Ir13OsRuPtRh2 [P-3m1, trigonal] was studied in ML-r²SCAN, where its crystallographic density Dx equals 19.5 g/cm^3.
La4MgCd3 [P4/mmm, tetragonal] was studied in ML-r²SCAN, where its K/G equals 2.10.